Estimates for ideal, clean interfaces

Crystal, Functional, Remark, Work of separation [J/m²]
cubic Mo (111)/tetragonal Zr5Te4 (100) junction, ML-estimated r2SCAN+rVV10, -, 2.42
orthorhombic PtGe2 (110)/rhombohedral PdCoO2 (01-12) junction, ML-estimated r2SCAN+rVV10, -, 1.48
hexagonal ZrTe (10-10)/hexagonal NiSb (10-10) junction, ML-estimated r2SCAN+rVV10, -, 0.62
tetragonal ThOTe (001)/tetragonal Cu2CdGeSe4 (001) junction, ML-estimated r2SCAN+rVV10, -, 0.51
Fm-3m RbI(110) on Pnma GdGaO3(100), ML-estimated r2SCAN+rVV10, -, 0.62
tetragonal Ni3P (100)/rhombohedral GeTe (11-20) junction, ML-estimated r2SCAN+rVV10, this method failed a lab check: work of separation, 1.92
P-6m2 MoC(10-10) on Pnma SrNbO3(010), ML-estimated r2SCAN+rVV10, -, 3.41
cubic PrCd (100)/rhombohedral Ni3Se2 (11-20) junction, ML-estimated r2SCAN+rVV10, -, 3.33
tetragonal Hf2Ge (101)/rhombohedral CuInO2 (01-12) junction, ML-estimated r2SCAN+rVV10, this method failed a lab check: work of separation, 2.01
tetragonal Ba2HfS4 (001)/cubic CdO (100) junction, ML-estimated r2SCAN+rVV10, -, 0.6
Fm-3m Na2Te(110) on Pnma SnS(100), ML-estimated r2SCAN+rVV10, -, 0.32
cubic LaTe (100)/cubic NbRuSb (110) junction, ML-estimated r2SCAN+rVV10, this method failed a lab check: work of separation, 1.55
cubic RuAl (110)/monoclinic Ni3Sn4 (100) junction, ML-estimated r2SCAN+rVV10, -, 3.21
cubic SrTl (110)/tetragonal SnO2 (100) junction, ML-estimated r2SCAN+rVV10, this method failed a lab check: work of separation, 2.15
tetragonal TaMoN (001)/tetragonal Ba2CaWO6 (110) junction, ML-estimated r2SCAN+rVV10, this method failed a lab check: work of separation, 1.98
tetragonal MoSi2 (101)/monoclinic Ga2O3 (100) junction, ML-estimated r2SCAN+rVV10, this method failed a lab check: work of separation, 0.96